Q: What does ML-DFT-r2SCAN give for the AgCa3O (111) surface (Pm-3m, no. 221)?
A: The surface energy is 0.8 J/m2.

Q: What does ML-DFT-r2SCAN give for the Ge2In3Os2 (001) surface (I4/mmm, no. 139)?
A: The surface energy is 0.5 J/m2.

Task: estimate the ML-r2SCAN+rVV10, quasi-harmonic to first order result for ordered Mg0.5Hg0.25Cd0.25S (I-42m, no. 121).
Answer: mean linear thermal expansion at 300 K by r2SCAN 4 10⁻⁶/K

Q: What does ML-DFT-HSE06 give for InS3Si (P-31m, no. 162)?
A: The predicted band gap is 2.2 eV.

Task: estimate the ML-r2SCAN with HSE06's shift result for amorphous Ta11Ge3Se68Te18 (remark: a learned potential made the glass; this method failed a lab check).
Answer: predicted Tauc gap 1.1 eV

Q: What does ML-DFT-r2SCAN give for Ga2La8Ti (C2/m, no. 12)?
A: The formation energy is -0.2 eV/atom.

Task: estimate the ML-DFT-HSE06 result for AgBS2 (C2/c, no. 15).
Answer: electronic permittivity 5.7

Task: estimate the ML-DFT-r2SCAN result for Al3La9NiRh4Sn2 (P4mm, no. 99).
Answer: plasma frequency 2.2 eV

Task: estimate the ML-r2SCAN with HSE06's shift result for amorphous Al–Sb–Se (74 at.% Al, 23 at.% Sb and 3 at.% Se) (remark: a learned potential made the glass; this method failed a lab check).
Answer: predicted Tauc gap 1.4 eV

Q: What does ML-DFT-r2SCAN give for the Ag3AsLa (201) surface (P4/nmm, no. 129)?
A: The adsorption energy of H2O by r2SCAN is -0.8 eV.

Q: What does ML-r2SCAN+rVV10 give for PPdSr2 (P2_1/m, no. 11)?
A: The predicted band gap is 0.0 eV.

Task: estimate the ML-r2SCAN+rVV10 result for DyK3O3 (P2_13, no. 198) (calculated at 300 K).
Answer: isotopically pure lattice thermal conductivity 1.3 W/(m K)

Q: What does ML-r2SCAN+rVV10 with HSE06 band edges give for SnO2(100) with a XeIF7(001) overlayer?
A: The valence offset (film less substrate) is -1.4 eV.

Q: What does ML-r2SCAN+U give for FeMn2NbO6 (P2_1/c, no. 14)?
A: The mean electron effective mass is 5 m_e.

Task: estimate the ML-r2SCAN+rVV10 result for monolayer BiOBr supported on VSe2.
Answer: unrelaxed work of separation 0.2 J/m²

Q: What does ML-DFT-r2SCAN give for amorphous Si-Ti-O-N (cation ratio Si:Ti = 87:13, N/(N+O) = 0.17) (remark: a learned potential made the glass)?
A: The predicted gap with tail states is 2.3 eV.